Crystal & Symmetry & System & Method & Result \\
\hline
Li4As3NbO12 & R3 & Mn on As's site & ML-r2SCAN, against HSE06's band edges & distance of the deepest charge transition level from the closer band edge 2.50 eV \\
NiPd$_3$Y$_4$ & Pmm2, #25 & - & ML-DFT (r2SCAN) & volume-normalized absorption cross section of a small nanosphere in water (400–700 nm) 21.1 μm²/μm³ \\